Estimates for ideal, clean interfaces

crystal; method; remark; interface separation energy [J m⁻²]
P-3m1 ZrTe₂(0001) on a Fm-3m Fe₃Si(111) substrate; ML-predicted r2SCAN+rVV10; -; 2.15
P6₃/mmc Ru(0001) on a Fd-3m ZnGa₂O₄(111) substrate; ML-predicted r2SCAN+rVV10; this method failed a lab check: work of separation; 1.95
P-42₁c Pd₄S(100) on a P6₃/mmc K₃P(10-10) substrate; ML-predicted r2SCAN+rVV10; this method failed a lab check: work of separation; 1.52
P6₃/mmc Na₃As(0001) on a P-6m2 GaSe(0001) substrate; ML-predicted r2SCAN+rVV10; -; 0.3
Cmcm YGe(010) on a C2/c Cu₆Sn₅(110) substrate; ML-predicted r2SCAN+rVV10; -; 2.11
P-3m1 ZrSe₂(0001) on a P6₃/mmc InGaO₃(10-12) substrate; ML-predicted r2SCAN+rVV10; -; 0.31
Pm-3m BaZrO₃(110) on a P4₂/mnm RuIn₃(101) substrate; ML-predicted r2SCAN+rVV10; -; 0.89
I4/m Ti₄O₅(001) on a Pmn2₁ AgCd₂GaS₄(100) substrate; ML-predicted r2SCAN+rVV10; this method failed a lab check: work of separation; 1.34